Approximate values from a learned model for known or invented materials (not first-principles results):

ML-r2SCAN meta-GGA predicts that YAu₂Sn₂ (space group Fd3̄m, no. 227) has a K0 of 88 GPa.
ML-r2SCAN meta-GGA predicts that the crystalline MoZrN₂/a-HfSiO₄ interface (remark: a learned potential made the glass) has an ideal work of separation with unrelaxed surfaces of 1.6 J/m².
ML-r2SCAN meta-GGA gives Nb₃Mn₃Ge₂Au (space group P6̄2m, no. 189) a G-modulus of 78 GPa.
ML-r2SCAN meta-GGA predicts that Ti dissolved in Ta at 900 K has a GB segregation free energy of -0.4 eV.
ML-r²SCAN+U predicts that InRuO4 (space group I41md) (at 300 K) has an isotopically pure κph of 12 W/m-K.
ML-HSE06, on the structure from r²SCAN+U gives Sr₂InSb₅O₁₁ (space group Pmc2₁, no. 26) a clamped-ion dielectric permittivity ε(∞) of 4.2.
ML-HSE06 + spin-orbit coupling predicts that the In₀.₄₃₇₅Ga₀.₅₆₂₅As/In₀.₆₂₅Ga₀.₃₇₅As₀.₆₈₇₅Sb₀.₃₁₂₅ interface, coherently strained to (001)-oriented In₀.₃₇₅Ga₀.₆₂₅As (remark: this method failed a lab check) has a barrier height for holes going from In₀.₄₃₇₅Ga₀.₅₆₂₅As to In₀.₆₂₅Ga₀.₃₇₅As₀.₆₈₇₅Sb₀.₃₁₂₅ of -0.5 eV.
ML-r²SCAN with hybrid band edges gives the interface between a-Zr₀.₆Ta₀.₄O₂.₂ and 4H-SiC (remark: a learned potential made the glass; this method failed a lab check) a conduction band offset (barrier for electrons) of 0.3 eV.